CaSi(PO4)2 (C2/c) was studied in ML-r²SCAN shifted to the HSE06 gap + spin-orbit coupling, where its refractive index n (λ = 589 nm) equals 1.65.
Within ML-r²SCAN+U shifted to the HSE06 gap, Ba2PbMoO6 (C2/m) is found to have a refractive index n (λ = 589 nm) of 2.48.
RbCuZnSe₂ (No. 67) was studied in ML-r²SCAN+rVV10 shifted to the HSE06 gap, where its refractive index n (λ = 589 nm) equals 2.38.
CaVCl3 (C2/m) was studied in ML-r²SCAN+U shifted to the HSE06 gap, where its refractive index n (λ = 589 nm) equals 1.83.
EuGd₂BeSe₅ (No. 14) was studied in ML-r²SCAN shifted to the HSE06 gap, where its refractive index n (λ = 589 nm) equals 2.82.
BaCdGeO₄ (No. 11) was studied in ML-r²SCAN+rVV10 shifted to the HSE06 gap, where its refractive index n (λ = 589 nm) equals 1.87.
Within ML-r²SCAN+U shifted to the HSE06 gap, SrCo(SO4)2 (R-3) is found to have a refractive index n (λ = 589 nm) of 1.70.
Within ML-r²SCAN+rVV10 shifted to the HSE06 gap, Ba₂Ge₄Te₃Se₇ (No. 9) is found to have a refractive index n (λ = 589 nm) of 3.22.
Within ML-r²SCAN+rVV10 shifted to the HSE06 gap, Rb3SeF (Pm-3m) is found to have a refractive index n (λ = 589 nm) of 1.88.
Within ML-r²SCAN shifted to the HSE06 gap, NaZnRhF₆ (No. 163) is found to have a refractive index n (λ = 589 nm) of 1.56.
Within ML-r²SCAN+rVV10 shifted to the HSE06 gap, Sr₈As₅H (No. 11) is found to have a refractive index n (λ = 589 nm) of 3.40.
Mn2Fe3Nb(AsO4)6 (R3) was studied in ML-r²SCAN+U shifted to the HSE06 gap, where its refractive index n (λ = 589 nm) equals 1.91.
Nd2FeTe4 (I-42d) was studied in an ML model of an independent-particle absorption spectrum (r²SCAN, shifted to HSE06's gap), where its refractive index n (λ = 589 nm) equals 4.04.
Y₃Bi₂₉Se₇S₄₁ (No. 12) was studied in ML-r²SCAN shifted to the HSE06 gap + spin-orbit coupling, where its refractive index n (λ = 589 nm) equals 4.53.
RbCeS2 (R-3m) was studied in ML-r²SCAN shifted to the HSE06 gap, where its refractive index n (λ = 589 nm) equals 2.05.
Within ML-r²SCAN shifted to the HSE06 gap, BaCd2TiO6 (P21/c) is found to have a refractive index n (λ = 589 nm) of 2.20.
BeZnCd2S4 (C2) was studied in ML-r²SCAN+rVV10 shifted to the HSE06 gap, where its refractive index n (λ = 589 nm) equals 2.41.
Within ML-r²SCAN shifted to the HSE06 gap, MoO(P₂O₇) (No. 62) is found to have a refractive index n (λ = 589 nm) of 1.95.
C₁₆H₁₂N₂Te₃ (No. 2) was studied in ML-r²SCAN+rVV10 shifted to the HSE06 gap, where its refractive index n (λ = 589 nm) equals 2.42.
La₂AgH₂C₄N₇O₂ (No. 122) was studied in ML-r²SCAN shifted to the HSE06 gap, where its refractive index n (λ = 589 nm) equals 1.96.
FrAs₂IO₈ (No. 12) was studied in ML-r²SCAN shifted to the HSE06 gap, where its refractive index n (λ = 589 nm) equals 1.97.
Within ML-r²SCAN shifted to the HSE06 gap + spin-orbit coupling, SrCaCdAsP (No. 36) is found to have a refractive index n (λ = 589 nm) of 3.52.
Within ML-r²SCAN+rVV10 shifted to the HSE06 gap, AgIn(CO₃)₂ (No. 148) is found to have a refractive index n (λ = 589 nm) of 1.79.
LiBe2AlS4 (Pna21) was studied in ML-r²SCAN shifted to the HSE06 gap, where its refractive index n (λ = 589 nm) equals 2.18.
Within ML-r²SCAN+U shifted to the HSE06 gap, CsNiF₄ (No. 14) is found to have a refractive index n (λ = 589 nm) of 1.71.
Within ML-r²SCAN shifted to the HSE06 gap, K₂TiTeO₆ (No. 146) is found to have a refractive index n (λ = 589 nm) of 1.89.
C₁₆H₁₅ClN₂ (No. 2) was studied in ML-r²SCAN+rVV10 shifted to the HSE06 gap, where its refractive index n (λ = 589 nm) equals 1.89.
GePSe (No. 52) was studied in ML-r²SCAN+rVV10 shifted to the HSE06 gap, where its refractive index n (λ = 589 nm) equals 3.18.
K₂USb₂WO₁₂ (No. 149) was studied in ML-r²SCAN shifted to the HSE06 gap, where its refractive index n (λ = 589 nm) equals 1.89.
Within ML-r²SCAN+rVV10 shifted to the HSE06 gap, FrLiI2 (P4/nmm) is found to have a refractive index n (λ = 589 nm) of 1.89.
Within ML-r²SCAN+rVV10 shifted to the HSE06 gap, C₄H₁₆Br₃LaO₄ (No. 2) is found to have a refractive index n (λ = 589 nm) of 1.67.
Within ML-r²SCAN+U shifted to the HSE06 gap, BaMn₆O₁₁ (No. 36) is found to have a refractive index n (λ = 589 nm) of 2.94.